# Estimates from a network trained on simulations for known or invented materials (not first-principles results)

ML-r2SCAN+rVV10 gives a Sc(0001) coating on ScN(001) (rock salt type) (remark: this method failed a lab check) a separation work of 1.99 J m-2.